Rough figures, taken from calculations and perturbed at random

A complex of a F substitutional on C and a vanadium substitutional on Si in 4H-silicon carbide was studied in approximate HSE06, where its (3+/2+) thermodynamic transition level above the valence band edge equals -0.28 eV. A vacancy of As next to interstitial H in zinc-blende GaAs in F-43m was studied in approximate HSE06 (remark: v_As–H_i can rearrange into a lower defect; v_As can rearrange into a lower defect), where its E_bind for V_As′ + H_i^{•} ⇌ (V_As–H_i)^{×} (energy released on pairing) equals 1.96 eV. Within approximate HSE06, the (As_Si + Ni_i) complex in Si (silicon) is found to have an E_bind for Fermi level at the valence band maximum (energy released on pairing) of -0.24 eV. Within approximate HSE06, the (Al_Si + S_O) complex in low quartz (silicon dioxide) is found to have a (2+/+) thermodynamic transition level above the valence band edge of 1.81 eV.